Surrogate-model predictions

Q: What does estimated r²SCAN+rVV10 give for tetragonal ZrS(001)/tetragonal HfO2(001) (remark: this method failed a lab check: work of separation)?
A: The work of separation W_sep is 1.8 J/m^2.

Q: What does estimated r²SCAN+rVV10 give for P4/mmm TiAlN2(001) [rock salt (100)] on Fm-3m PaAs(100)?
A: The work of separation W_sep is 1.9 J/m^2.

Task: estimate the estimated r²SCAN+rVV10 result for skutterudite IrAs3(100)/zinc-blende ZnTe(100).
Answer: work of separation W_sep 0.8 J/m^2

Q: What does estimated r²SCAN+rVV10 give for tetragonal CuAl2(110)/hexagonal PdTe(10-11)?
A: The work of separation W_sep is 2 J/m^2.

Q: What does estimated r²SCAN+rVV10 give for CuPd(110) on MgB2(10−11) (aluminium diboride structure) (remark: this method has passed no lab check, and failed one on pairs that react)?
A: The work of separation W_sep is 3.3 J/m^2.

Task: estimate the estimated r²SCAN+rVV10 result for trigonal MgBr2(0001)/monoclinic BiO2(111).
Answer: work of separation W_sep 0.3 J/m^2

Task: estimate the estimated r²SCAN+rVV10 result for L12 Ni3Si(110)/hexagonal Hf2S(0001).
Answer: work of separation W_sep 5.1 J/m^2

Q: What does estimated r²SCAN+rVV10 give for cubic Ca(110)/orthorhombic CaZrO3(010) (remark: this method failed a lab check: work of separation)?
A: The work of separation W_sep is 1.4 J/m^2.